Machine-learning estimates, not calculations

| compound | functional | remark | work of separation [J/m²] |
|---|---|---|---|
| LaSF(001) on top of KAs(001) | surrogate r²SCAN+rVV10 | - | 0.42 |
| ZrB₂(101̄1) on top of Li₂AgSb(110) | surrogate r²SCAN+rVV10 | this method failed a lab check: work of separation | 1.86 |
| Po(100) on top of LiTl(100) | surrogate r²SCAN+rVV10 | - | 1.42 |
| ScS(100) on top of Hf(101̄0) | surrogate r²SCAN+rVV10 | - | 1.95 |
| Rh(111) on top of RuAs₂(010) | surrogate r²SCAN+rVV10 | this method failed a lab check: work of separation | 3.14 |
| Fm-3m La(110) on F-43m CdTe(110) | surrogate r²SCAN+rVV10 | this method failed a lab check: work of separation | 2 |
| TiAlN₂(001) [rock salt (100)] on top of Bi₂GeTe₄(0001) | surrogate r²SCAN+rVV10 | this method failed a lab check: work of separation | 0.91 |
| Ca₃PN(100) on top of RuSi(100) | surrogate r²SCAN+rVV10 | - | 2.04 |
| Co₂MnSn(100) on top of cubic ZrO₂(111) | surrogate r²SCAN+rVV10 | this method failed a lab check: work of separation | 1.76 |
| Pt₃Sn(111) in contact with CoSi₂(110) | surrogate r²SCAN+rVV10 | this method has passed no lab check, and failed one on pairs that react | 3.17 |
| Rh₂P(110) on top of Zr₃Te(110) | surrogate r²SCAN+rVV10 | - | 4.89 |
| I4/mcm Ta2Ni(101) on I41/a ZrGeO4(001) | surrogate r²SCAN+rVV10 | this method failed a lab check: work of separation | 2.33 |
| CrO₂(100) on top of Ag₂GeS₃(100) | surrogate r²SCAN+rVV10 | this method failed a lab check: work of separation | 0.56 |
| Ca(001) in contact with HfN(110) | surrogate r²SCAN+rVV10 | this method has passed no lab check, and failed one on pairs that react | 2.49 |
| LaMg₃(110) on top of Ti₂InN(0001) | surrogate r²SCAN+rVV10 | - | 2.75 |
| Im-3m Ir3Ge7(100) on P4/mmm TiAlN2(001) [rock salt (100)] | surrogate r²SCAN+rVV10 | - | 2.15 |